Approximate values from a learned model (not simulated directly)

triclinic Lu$_{4}$O$_{12}$Zr$_{3}$ (P1) by ML-DFT (r2SCAN) -> average electron effective mass 4.5 m_0
tetragonal Na$_{2}$O$_{4}$PTl (I$\bar{4}$2m) by ML-DFT (r2SCAN) -> formation enthalpy -2.11 eV/atom
monoclinic Mo$_{2}$O$_{10}$PbSSr (C2) by ML-DFT (r2SCAN) -> effective mass of holes 4.7 m_0
F-terminated diamond(110) with a RuB$_{2}$ overlayer by ML-r2SCAN with HSE06 band edges (remark: this method failed a lab check) -> n-type Schottky barrier height 1.07 eV
MoRh (Pmma), (101) surface by an ML model of the study of adsorption in HSE06+D4 (starting from r2SCAN's structures) -> E$_{ads}$ of OH (HSE06+D4) -1.24 eV
triclinic C$_{17}$H$_{15}$CuNO$_{4}$ (P$\bar{1}$) by ML-DFT (r2SCAN) -> electronic part of the relative permittivity at the r²SCAN level 3.12
orthorhombic Cs$_{2}$Se$_{5}$ (P2$_{1}$2$_{1}$2$_{1}$), (011) facet, from the bulk band edges by ML-hybrid DFT (HSE06) -> IP 4.65 eV
monoclinic dysprosium disulfide (P2$_{1}$), neutral vacant S site, μ_S at the S-rich limit by ML-r2SCAN+rVV10 -> E$_{form}$ 0.76 eV
MnSnSb2O8 (Cmmm) by ML-DFT (r2SCAN) -> bulk elastic modulus 188 GPa
orthorhombic Rh$_{9}$TaW$_{2}$ (Ibca) by ML-DFT (r2SCAN) -> Drude plasma frequency 4.50 eV
orthorhombic CaSiSr (Pnma), La atom occupying a Ca lattice site, in the growth environment that most promotes this defect by ML-r2SCAN with HSE06 band edges (remark: further charges may be stable) -> defect formation energy E^f for a mid-gap Fermi level -0.10 eV
triclinic Ca$_{8}$Hg$_{7}$Se$_{12}$SnTe$_{4}$ (P1) by ML-DFT (r2SCAN) -> electronic part of the relative permittivity at the r²SCAN level 7.81